Task: estimate the ML-r2SCAN+rVV10 result for BaHg<sub>5</sub>GeTe<sub>5</sub>S<sub>2</sub> in P-1.
Answer: bulk modulus 26.4 GPa

Task: estimate the ML-r2SCAN+rVV10 result for Mg<sub>3</sub>Sc<sub>6</sub>Hf<sub>2</sub>Te<sub>16</sub> in P-3m1.
Answer: bulk modulus 35.4 GPa